Estimated by a model fitted to DFT

Within ML-HSE06 hybrid DFT, the P_O-Mn_Hf associate in monoclinic HfO2 (space group P21/c, monoclinic) (remark: shallow levels aren't counted) is found to have a trap depth Ec − Et (6+/4+) of 4.65 eV.